These calculated values have been blurred a little, so none is exact

Crystal	Space group	System	Functional	Remark	Result
monoclinic HfO2	P21/c	W on Hf's site next to a vacancy of O	approximate DFT-HSE06	some electrons of W_Hf–v_O(-3) may be the host's own	(3−/2−) thermodynamic transition level above the valence band edge 4.75 eV
SiC	P63mc	N migration by the interstitial mechanism, 4H, charge -1	approximate DFT-HSE06	-	(0 0 1) in-plane migration barrier 2.65 eV
alpha-alumina	-	calcium incorporated on the aluminum sublattice next to nitrogen incorporated on the oxygen sublattice	approximate DFT-HSE06	Ca_Al–N_O(+4) can rearrange into a lower defect; Ca_Al–N_O(+4) may not be converged; the host may rearrange around Ca_Al–N_O(+2); the host may rearrange around Ca_Al–N_O(+4)	(2+/4+) thermodynamic transition level above the valence band edge 0.2 eV
wurtzite aluminum nitride	#186	sulfur–vacancy pair moving on the nitrogen sublattice, doubly positive	approximate DFT-r2SCAN	The guest and the vacancy have formal charges of one sign, so they may repel, and be kept together only by the definition	(0 0 1) in-plane migration barrier 4.79 eV